Rough figures, taken from calculations and perturbed at random

According to approximate HSE06 hybrid DFT, the Cl$_{\mathrm{C}}$–V$_{\mathrm{Si}}$ complex in 4H-SiC (remark: v_Si can rearrange into a lower defect) has a complex binding energy (Cl$_{\mathrm{C}}^{+}$ + V$_{\mathrm{Si}}^{-}$ ⇌ (Cl$_{\mathrm{C}}$-V$_{\mathrm{Si}}$)$^{0}$, energy cost of separating the pair) of 6.3 eV. At the approximate HSE06 hybrid DFT level, the N$_{\mathrm{O}}$–Cu$_{\mathrm{i}}$ complex in α-Al$_2$O$_3$ (remark: the host may rearrange around N_O–Cu_i(-2)) shows a (2-/0) CTL above the VBM of 7.66 eV. According to approximate HSE06 hybrid DFT, the C$_{\mathrm{O}}$–F$_{\mathrm{O}}$ complex in monoclinic HfO$_2$ [P2$_1$/c] (remark: C_O–F_O(+5) may not be converged) has a (4+/5+) CTL above the VBM of 2.09 eV. At the approximate HSE06 hybrid DFT level, the V$_{\mathrm{O}}$–H$_{\mathrm{i}}$ complex in baddeleyite (ZrO$_2$) shows a (2-/-) CTL above the VBM of 5.32 eV. At the approximate HSE06 hybrid DFT level, Be on Ga's site next to Zn on Ga's site in wurtzite GaN [P63mc] (remark: the host may rearrange around Be_Ga–Zn_Ga(+1)) shows a complex binding energy (Be$_{\mathrm{Ga}}^{0}$ + Zn$_{\mathrm{Ga}}^{0}$ + h⁺ ⇌ (Be$_{\mathrm{Ga}}$-Zn$_{\mathrm{Ga}}$)$^{+}$, energy cost of separating the pair) of 0.89 eV. At the approximate HSE06 hybrid DFT level, the Al$_{\mathrm{Si}}$–P$_{\mathrm{Si}}$ complex in diamond cubic Si shows a complex binding energy (neutral defects, energy cost of separating the pair) of 2.07 eV. At the approximate HSE06 hybrid DFT level, the Hf$_{\mathrm{In}}$–V$_{\mathrm{Zn}}$ complex in InGaZnO$_4$ [P2/m] (compositionally ordered alloy) shows a complex binding energy (n-type limit, E$_F$ = E$_c$, energy cost of separating the pair) of 0.86 eV. At the approximate HSE06 hybrid DFT level, the In$_{\mathrm{Ga}}$–Te$_{\mathrm{As}}$ complex in zincblende GaAs shows a complex binding energy (In$_{\mathrm{Ga}}^{0}$ + Te$_{\mathrm{As}}^{+}$ ⇌ (In$_{\mathrm{Ga}}$-Te$_{\mathrm{As}}$)$^{+}$, energy cost of separating the pair) of 0.15 eV. At the approximate HSE06 hybrid DFT level, the Hf$_{\mathrm{Y}}$–Zr$_{\mathrm{Y}}$ complex in cubic Y$_2$O$_3$ shows a complex binding energy (Hf$_{\mathrm{Y}}^{+}$ + Zr$_{\mathrm{Y}}^{0}$ ⇌ (Hf$_{\mathrm{Y}}$-Zr$_{\mathrm{Y}}$)$^{+}$, energy cost of separating the pair) of -0.17 eV. According to approximate HSE06 hybrid DFT, C on B's site next to O on N's site in h-BN [P63/mmc] has a complex binding energy (p-type limit, E$_F$ = E$_v$, energy cost of separating the pair) of -2.56 eV. According to approximate r2SCAN meta-GGA, Pt migration by the interstitial mechanism in ZnTe [F-43m] (zinc-blende, charge 0) has an E$_{mig}$ for 3D diffusion of 0.47 eV. At the approximate HSE06 hybrid DFT level, diffusion of O-site Cl via O vacancies in Ga$_2$O$_3$ [C2/m] (β-phase, singly positive) shows a migration barrier along [0 1 0] of 3.67 eV.